# A fitted model's guesses (not calculations)

amorphous lanthanum silicon oxide (La0.93Si0.07O1.535) / ML-r²SCAN+rVV10 (remark: a learned potential made the glass) / formation energy -3.6 eV/atom
a-Te-Zn-As-Se (22 at.% Zn, 9 at.% As and 5 at.% Se, balance Te) / ML-r²SCAN+rVV10 (remark: a learned potential made the glass) / formation energy -0.1 eV/atom
a-Y7N3 / ML-r2SCAN (remark: a learned potential made the glass) / formation energy -0.9 eV/atom
amorphous tungsten niobium hafnium oxide (Nb/(W+Nb+Hf) = 0.34, Hf/(W+Nb+Hf) = 0.23) / ML-r²SCAN+rVV10 (remark: a learned potential made the glass) / formation energy -2.7 eV/atom
amorphous Sb39Te32S20Se9 / ML-r²SCAN+rVV10 (remark: a learned potential made the glass) / formation energy -0.1 eV/atom
amorphous Al60Te15Fe14W11 oxide / ML-r²SCAN+rVV10 (remark: a learned potential made the glass) / formation energy -2.6 eV/atom
amorphous zinc silicon tungsten oxide (Si/(Zn+Si+W) = 0.19, W/(Zn+Si+W) = 0.14) / ML-r²SCAN+rVV10 (remark: a learned potential made the glass) / formation energy -2.1 eV/atom
Co-B-Fe metallic glass (28 at.% B and 12 at.% Fe, balance Co) / ML-r2SCAN (remark: a learned potential made the glass) / formation energy 0.0 eV/atom
a-SiYAlON (16.9 at.% Si, 14.9 at.% Y, 8.4 at.% Al, 41.9 at.% O and 17.9 at.% N) / ML-r²SCAN+rVV10 (remark: a learned potential made the glass) / formation energy -2.8 eV/atom
amorphous silicon zirconium lanthanum oxide (Zr/(Si+Zr+La) = 0.36, La/(Si+Zr+La) = 0.14) / ML-r²SCAN+rVV10 (remark: a learned potential made the glass) / formation energy -3.3 eV/atom
amorphous tellurium titanium bismuth oxide (Te0.8Ti0.11Bi0.09O1.955) / ML-r²SCAN+rVV10 (remark: a learned potential made the glass) / formation energy -1.3 eV/atom
amorphous Al61In39 oxide / ML-r²SCAN+rVV10 (remark: a learned potential made the glass) / formation energy -2.6 eV/atom
a-Te-Sb-P (14 at.% Sb and 4 at.% P, balance Te) / ML-r²SCAN+rVV10 (remark: a learned potential made the glass) / formation energy 0.1 eV/atom
a-Hf-Ge-O (cation ratio Hf:Ge = 91:9) / ML-r²SCAN+rVV10 (remark: a learned potential made the glass) / formation energy -3.6 eV/atom
amorphous zirconium yttrium lanthanum oxide (Y/(Zr+Y+La) = 0.21, La/(Zr+Y+La) = 0.08) / ML-r²SCAN+rVV10 (remark: a learned potential made the glass) / formation energy -3.7 eV/atom
amorphous C82Ca11N4Co3 at 3.173 g/cm³ / ML-r²SCAN+rVV10 (remark: a learned potential made the glass) / formation energy 0.4 eV/atom
a-Ti-N-Ni (39 at.% N and 5 at.% Ni, balance Ti) / ML-r2SCAN (remark: a learned potential made the glass) / formation energy -1.3 eV/atom
a-S-Se-As (27 at.% Se and 26 at.% As, balance S) / ML-r²SCAN+rVV10 (remark: a learned potential made the glass) / formation energy 0.0 eV/atom
a-SiC0.351 (2.694 g/cc) / ML-r²SCAN+rVV10 (remark: a learned potential made the glass) / formation energy 0.2 eV/atom
amorphous tantalum gallium titanium oxide (Ta0.76Ga0.14Ti0.1O2.31) / ML-r²SCAN+rVV10 (remark: a learned potential made the glass) / formation energy -2.9 eV/atom
amorphous aluminum sodium oxide (Na/(Al+Na) = 0.32) / ML-r²SCAN+rVV10 (remark: a learned potential made the glass) / formation energy -3.0 eV/atom
amorphous Bi60Zn31In9 oxide / ML-r²SCAN+rVV10 (remark: a learned potential made the glass) / formation energy -1.4 eV/atom
amorphous hafnium tellurium silicon tantalum oxide (Hf0.83Te0.08Si0.06Ta0.03O2.015) / ML-r²SCAN+rVV10 (remark: a learned potential made the glass) / formation energy -3.4 eV/atom
a-Te-Ag-Se (32 at.% Ag and 16 at.% Se, balance Te) / ML-r²SCAN+rVV10 (remark: a learned potential made the glass) / formation energy 0.0 eV/atom